Estimates for ideal, clean interfaces

We ran ML-predicted r2SCAN+rVV10 on Pm-3m BaSnO3(100) on P21/c As2Se3(010) and found that its work of separation is 0.45 J/m².